# A fitted model's guesses for materials that may not exist (not first-principles results)

Within ML-r2SCAN, CaSc2S4 (calcium scandium sulfide) (space group Fd-3m) is found to have a formation energy from the elements of -2.22 eV atom⁻¹. Within ML-r2SCAN+U, with HSE06's ε∞, InTa3O9 (space group P21/m) is found to have a low-frequency dielectric constant of 51.8. TiSe2 in contact with 4H-SiC was studied in ML-r2SCAN with hybrid band edges (remark: a learned potential made the glass; this method failed a lab check), where its E_c(insulator) - E_c(semiconductor) equals 0.11 eV. Within ML-HSE06 + SOC, Si0.09375Ge0.90625/Si0.125Ge0.875 on Si0.75Ge0.25(001) (remark: this method failed a lab check) is found to have an E_v(first layer) - E_v(second layer) of 0.03 eV. As2TeS2 (space group Pnn2) was studied in ML-r2SCAN, where its bulk modulus equals 12.6 GPa. Within ML-r2SCAN+rVV10, 2L-SrB2N2H10 (remark: this method failed a lab check) is found to have a reversible work of separation per unit interface area of 0.285 J m⁻². Within ML-r2SCAN+rVV10 with HSE06 band edges, tetragonal Ba2ZnN2 (101) with a cubic CdTe (110) overlayer is found to have an E_v(film) - E_v(substrate) of -0.84 eV. The (1 0 0) surface plane of ScB (scandium boride) (space group Fm-3m) was studied in an ML model of the study of adsorption in HSE06+D4 (starting from r2SCAN+rVV10's structures), where its CO adsorption energy (HSE06+D4) equals -3.25 eV. Within ML-r2SCAN, LiSnSb (lithium tin antimonide) (space group R-3m) is found to have a bulk modulus of 32.8 GPa. Within ML-r2SCAN+rVV10, amorphous Se0.65W0.2S0.15 (remark: a learned potential made the glass) is found to have a mass density of 5.37 g/cc. Within ML-r2SCAN, intermetallic Hf4Co3Cu (space group Pmm2) is found to have a bulk modulus of 143 GPa. Within ML-r2SCAN, the (1 1 4) surface plane of intermetallic Nb5VIr2 (space group P-4m2) is found to have a DFT-r2SCAN adsorption energy of atomic nitrogen of -2.59 eV. amorphous Ti0.37Hf0.27Nb0.18La0.18Ox was studied in ML-r2SCAN with HSE06's shift (remark: a learned potential made the glass; this method failed a lab check), where its estimated optical band gap E_g from the Tauc plot equals 4.31 eV. Eu/Ge (111) was studied in ML-r2SCAN with HSE06 band edges (remark: this method failed a lab check), where its electron Schottky barrier equals 0.51 eV. Within ML-HSE06, amorphous Sr0.54Al0.29Si0.17Ox (remark: a learned potential made the glass) is found to have an estimated band gap including tail states of 4.78 eV. Within ML-r2SCAN, the (2 1 3) surface plane of intermetallic HfTa2Ga4 (space group I4/mmm) is found to have a *NH3 adsorption energy ΔE from r2SCAN of -1.26 eV. Within ML-r2SCAN, the HfO2/In3Mg interface (remark: a learned potential made the glass) is found to have an unrelaxed W_sep of 1.27 J m⁻². P replacing Pb (P_Pb) in PbO2 (lead oxide) (space group P42/mnm) was studied in ML-r2SCAN with HSE06 band edges (remark: further charges may be stable), where its (+1/0) thermodynamic transition level above the valence band edge equals 0.73 eV. Within ML-r2SCAN, RbRh2P2 (rubidium rhodium phosphide) (space group I4/mmm) is found to have a shear modulus of 38.8 GPa. Nd0.6Al0.4O1.7 in contact with GaN was studied in ML-r2SCAN with hybrid band edges (remark: a learned potential made the glass; this method failed a lab check; 4f levels left out), where its E_c(insulator) - E_c(semiconductor) equals 1.91 eV. a cubic ZnSe (100)/tetragonal LaOCl (001) stack was studied in ML-r2SCAN+rVV10 (remark: this method failed a lab check), where its work of separation (WoS) equals 0.53 J m⁻². Within ML-r2SCAN, the HfO2/BeOs interface (remark: a learned potential made the glass; this method failed a lab check) is found to have an EWF of 4.01 eV. Within ML-r2SCAN+rVV10, a tetragonal AlInP2 (100) [zincblende (110)]/rhombohedral RbErS2 (0001) stack (remark: this method failed a lab check) is found to have a work of separation (WoS) of 0.24 J m⁻². HfOs/Si (100), with Te segregated at the interface was studied in ML-r2SCAN, where its γ_int equals 1.12 J m⁻².